Properties predicted by machine learning for possibly hypothetical materials (not first-principles results)

When AgB3As2Te2 (space group P-4m2) is calculated with ML-DD-RSH-CAM with spin-orbit coupling, the predicted bandgap is 1.03 eV. When Li<sub>3</sub>CrH<sub>2</sub>O<sub>2</sub> (space group #65) is calculated with ML-DFT-HSE06, the predicted bandgap is 4.11 eV.